| Formula | Functional | Remark | Work per unit area to separate the interface into two free surfaces [J m-2] |
|---|---|---|---|
| face-centered cubic Rh(100)/tetragonal MgF2(100) interface | ML-r2SCAN+rVV10 | this method failed a lab check | 0.54 |
| orthorhombic ScSi(010)/cubic Laves phase YNi2(111) interface | ML-r2SCAN+rVV10 | this method failed a lab check | 2.70 |
| monoclinic Pd5B2(201)/Cu3Au-type NbIr3(110) interface | ML-r2SCAN+rVV10 | this method failed a lab check | 4.45 |
| I4/mmm XeF2(101) on Amm2 BaTiO3(010) | ML-r2SCAN+rVV10 | this method failed a lab check | 1.11 |
| rhombohedral LiPb(11-20)/cubic ZnS(110) interface | ML-r2SCAN+rVV10 | this method failed a lab check | 0.60 |
| tetragonal FePt(100)/monoclinic Bi2In4S9(100) interface | ML-r2SCAN+rVV10 | this method failed a lab check | 1.71 |
| tetragonal SnF4(001)/cubic Ag2O(110) interface, lattice match 3 | ML-r2SCAN+rVV10 | this method failed a lab check | 0.50 |
| cubic NaBr(100)/tetragonal Ba3SiO5(001) interface | ML-r2SCAN+rVV10 | this method failed a lab check | 0.55 |
| orthorhombic Au2O3(010)/monoclinic ScAl3N4(010) [wurtzite (11-20)] interface | ML-r2SCAN+rVV10 | this method failed a lab check | 3.01 |
| P42/nmc HfO2(001) on Pnma TiSi(210), fit 2 | ML-r2SCAN+rVV10 | this method failed a lab check | 1.60 |
| monoclinic LaTaO4(100)/cuprite Cu2O(110) interface | ML-r2SCAN+rVV10 | this method failed a lab check | 1.41 |
| pyrochlore-type La2Zr2O7(110)/cubic GaAs(111)B interface, lattice match 2 | ML-r2SCAN+rVV10 | this method failed a lab check | 0.89 |
| Pm-3m TbHg(111) on Fm-3m Au(111) | ML-r2SCAN+rVV10 | this method failed a lab check | 2.90 |
| cubic CoSi2(110)/cubic InP(110) interface | ML-r2SCAN+rVV10 | this method failed a lab check | 1.77 |
| cubic YSb(100)/orthorhombic NiSi(001) interface | ML-r2SCAN+rVV10 | this method failed a lab check | 1.56 |
| orthorhombic perovskite KNbO3(010)/orthorhombic Sr3GeO(100) interface | ML-r2SCAN+rVV10 | this method failed a lab check | 1.16 |
| PbFCl-type NdSF(001)/ilmenite-type CaSnO3(0001) interface | ML-r2SCAN+rVV10 | this method failed a lab check | 0.32 |
| I-42m Zr3GeO8(001) on Fm-3m KCl(100) | ML-r2SCAN+rVV10 | this method failed a lab check | 0.42 |
| cubic Nb3Ge(111)/cubic CaF2(111) interface | ML-r2SCAN+rVV10 | this method failed a lab check | 0.86 |
| cubic GaAs(110)/hexagonal AlN(11-20) interface | ML-r2SCAN+rVV10 | this method failed a lab check | 0.96 |
| P21/m TiS3(10-1) on Fm-3m PbTe(110) | ML-r2SCAN+rVV10 | this method failed a lab check | 0.34 |
| rhombohedral Bi2Se3(0001)/orthorhombic Ba3P4(100) interface | ML-r2SCAN+rVV10 | this method failed a lab check | 0.63 |
| pyrochlore Bi2Ir2O7(100)/fluorite-type RaF2(111) interface | ML-r2SCAN+rVV10 | this method failed a lab check | 0.65 |
| β-MoTe2(001)/tetragonal Cu2HgSiTe4(001) interface | ML-r2SCAN+rVV10 | this method failed a lab check | 0.36 |